Surrogate-model predictions

Within surrogate HSE06, the P-W pair (P$_\text{Zr}$–W$_\text{Zr}$) in monoclinic zirconium oxide (No. 14) is found to have a binding energy E$_{b}$ (E$_{F}$ at midgap, energy released on pairing) of 0.46 eV. Within ML-HSE06, the As-Ge pair (As$_\text{Ge}$–Ge$_\text{i}$) in diamond-cubic germanium (No. 227) is found to have a binding energy E$_{b}$ (neutral pair from neutral constituents, energy released on pairing) of 0.52 eV. Within estimated HSE06, the N-vacancy pair (N$_\text{O}$–V$_\text{Hf}$) in o-hafnium dioxide (No. 29) is found to have a binding energy E$_{b}$ (neutral pair from neutral constituents, energy released on pairing) of 4.45 eV. The O-Sc pair (O$_\text{N}$–Sc$_\text{Si}$) in β-silicon nitride was studied in estimated HSE06 (remark: shallow levels aren't counted), where its ε(-4/-2) − E$_{v}$ equals 5.72 eV. Interstitial Co next to interstitial Cu in 4H-SiC (P63mc) was studied in estimated HSE06 (remark: shallow levels aren't counted), where its ε(+2/+3) − E$_{v}$ equals 0.04 eV. The C-Be pair (C$_\text{Cu}$–Be$_\text{i}$) in cuprite dicopper oxide was studied in ML-estimated HSE06 (remark: shallow levels aren't counted), where its ε(0/+1) − E$_{v}$ equals 1.75 eV. The Cu-O pair (Cu$_\text{i}$–O$_\text{i}$) in α-quartz silicon dioxide was studied in ML-estimated HSE06, where its binding energy E$_{b}$ (Cu$_\text{i}$[+1] + O$_\text{i}$[0] -> (Cu$_\text{i}$-O$_\text{i}$)[+1], energy released on pairing) equals 1.15 eV. Within ML-predicted HSE06, the C-Cl pair (C$_\text{i}$–Cl$_\text{i}$) in c-silicon is found to have a binding energy E$_{b}$ (C$_\text{i}$[-1] + Cl$_\text{i}$[+1] -> (C$_\text{i}$-Cl$_\text{i}$)[0], energy released on pairing) of 2.15 eV.